Surrogate-model predictions for materials that may not exist (not first-principles results)

Formula & Theory & Free energy of segregation to grain boundaries [eV] \\
\hline
Au in Pt at 400 K & ML-DFT-r2SCAN & -0.19 \\
Co-doped Pd at 550 K & ML-DFT-r2SCAN & -0.17 \\
O in Pd at 600 K & ML-DFT-r2SCAN & -0.55 \\
Os-doped Ni at 650 K & ML-DFT-r2SCAN & -0.15 \\
Cl-doped Al at 550 K & ML-DFT-r2SCAN & -1.41 \\
Ga in Pt at 400 K & ML-DFT-r2SCAN & -0.13 \\
Zn in Pt at 800 K & ML-DFT-r2SCAN & 0.02 \\
Mg-doped Ru at 800 K & ML-DFT-r2SCAN & -0.56 \\
Ga-doped Cu at 900 K & ML-DFT-r2SCAN & -0.22 \\
Au-doped Cu at 500 K & ML-DFT-r2SCAN & -0.33 \\
La-doped Rh at 400 K & ML-DFT-r2SCAN & -1.80 \\
Na-doped Rh at 650 K & ML-DFT-r2SCAN & -0.74 \\
Se-doped Ag at 450 K & ML-DFT-r2SCAN & -0.35 \\
Rh-doped Ni at 550 K & ML-DFT-r2SCAN & -0.25 \\
Pt in Ti at 600 K & ML-DFT-r2SCAN & -0.42 \\
Ta in Pd at 900 K & ML-DFT-r2SCAN & -0.03 \\
S in Ni at 400 K & ML-DFT-r2SCAN & -1.29 \\
Ir-doped Ni at 650 K & ML-DFT-r2SCAN & -0.21 \\
Si-doped Co at 500 K & ML-DFT-r2SCAN & -0.29 \\
P in Mo at 850 K & ML-DFT-r2SCAN & -1.76 \\
In in hcp Co at 450 K & ML-DFT-r2SCAN & -0.60 \\
Mg-doped Ag at 900 K & ML-DFT-r2SCAN & -0.13 \\
H-doped Al at 650 K & ML-DFT-r2SCAN & -0.19 \\
Ba-doped Ru at 750 K & ML-DFT-r2SCAN & -1.90 \\
Ba-doped Ag at 400 K & ML-DFT-r2SCAN & -1.46 \\
Mn-doped W at 550 K & ML-DFT-r2SCAN & -0.66 \\
Bi in Rh at 900 K & ML-DFT-r2SCAN & -0.91 \\
Hf-doped Au at 650 K & ML-DFT-r2SCAN & -0.17 \\
Cl-doped Ti at 550 K & ML-DFT-r2SCAN & -0.39 \\
Tl-doped Ir at 650 K & ML-DFT-r2SCAN & -1.13 \\
Re in Cu at 450 K & ML-DFT-r2SCAN & -0.27 \\
Hf in hcp Co at 900 K & ML-DFT-r2SCAN & -0.65 \\